Neural-network predictions

film of Au(001) on MoN(0001) / ML-r2SCAN+rVV10 (remark: this method failed a lab check) / interfacial cleavage energy 1.93 J m-2
K(110) on BN(110) (zinc blende structure) / ML-r2SCAN+rVV10 with HSE06 band edges / Φ$_{Bn}$ 1.11 eV
I41/amd Sn(110) on I4/mcm CuAl2(211), fit 3 / ML-r2SCAN+rVV10 (remark: this method failed a lab check) / work of separation (WoS) 1.62 J m-2
YMg5Au2 (space group Immm) / ML-r²SCAN / unscreened plasma frequency 5.37 eV
amorphous zirconium aluminum strontium lanthanum oxynitride (Zr$_{0.64}$Al$_{0.17}$Sr$_{0.14}$La$_{0.05}$O$_{1.339}$N$_{0.274}$) / ML-r2SCAN with HSE06's shift (remark: a learned potential made the glass; this method failed a lab check) / estimated E$_{Tauc}$ 3.89 eV
V$_3$Nb (space group #11), (11-1) surface plane / ML-r²SCAN / WF 3.86 eV
zinc orthosilicate phase II, Ba substitutional on O (Ba$_{O}$), Δμ at the growth limit of lowest defect ΔH$_f$ / ML-r2SCAN with HSE06 band edges (remark: further charges may be stable) / formation energy with the Fermi level at midgap 3.95 eV
BaCaGe (space group #62) / ML-r²SCAN / electronic contribution to the dielectric constant 14.3
ZrAl$_3$/GaSb(110) Schottky contact / ML-r2SCAN with HSE06 band edges (remark: this method failed a lab check) / Φ$_{Bn}$ 0.33 eV
amorphous Al$_{0.39}$Y$_{0.36}$Si$_{0.14}$La$_{0.11}$O$_{1.57}$ / ML-r²SCAN (remark: a learned potential made the glass) / formation energy per atom (ΔE$_f$) -3.43 eV per atom
KNaHfSiSnO$_7$ (space group #12) / ML-r²SCAN / estimated VBM–CBM gap 4.18 eV
MgAg$_2$V$_4$O$_{12}$ (space group #125), Ag/Mg site exchange, charge: 0 / ML-r²SCAN / energy required to interchange two atoms on nearby lattice sites 0.73 eV
amorphous aluminum silicon oxynitride (Al$_{0.82}$Si$_{0.18}$O$_{1.196}$N$_{0.263}$) / ML-r2SCAN+rVV10 (remark: a learned potential made the glass) / formation energy per atom (E$_{form}$) -2.79 eV per atom
Au(111)/monolayer BiOCl junction / ML-r2SCAN+rVV10 with HSE06 band edges (remark: this method failed a lab check) / Φ$_{Bn}$ 0.13 eV
Tl2HgSI2 (space group Cmc21) / ML-r2SCAN+rVV10 / average electron effective mass 0.59 m0
Sr$_4$Zn$_3$ (space group #220) / ML-r²SCAN / room-temperature resistivity 77 micro-ohm cm